# A fitted model's guesses (not first-principles results)

We ran ML-r²SCAN+rVV10 on CdZnBi$_2$ (P2$_1$2$_1$2$_1$, orthorhombic) and found that its ΔH$_f$ is 0.05 eV atom⁻¹.

When RhBi$_2$ on top of germanium(001) is calculated with ML-r²SCAN with HSE06 band edges (remark: this method failed a lab check), the electron barrier height is 0.64 eV.

When a-Al$_{0.68}$Sr$_{0.22}$Bi$_{0.1}$O$_x$ is calculated with ML-r²SCAN+rVV10 (remark: a learned potential made the glass), the Young modulus is 91 GPa.

When the (110) surface of Zr5Pd3 (I4/mcm) is calculated with ML-DFT-r2SCAN, the WF is 3.70 eV.

When the rhombohedral strontium cyanamide (01$\bar{1}$2)/tetragonal copper gallium sulfide (110) heterointerface is calculated with ML-r²SCAN+rVV10 with HSE06 band edges, the valence band offset ΔE$_v$ (positive if lower in the substrate) is -1.68 eV.

We ran ML-DFT-HSE06 on GeSeBr (C2/m, monoclinic) and found that its predicted E$_{gap}$ is 1.85 eV.

We ran ML-DFT-r2SCAN on Zr$_7$WSi$_{16}$ (P222, orthorhombic) and found that its predicted E$_{gap}$ is 0.00 eV.

When the (100) yttrium tetraboride surface (Pnma, orthorhombic) is calculated with ML-RPBE, the E$_{ads}$(H) from RPBE is -0.90 eV.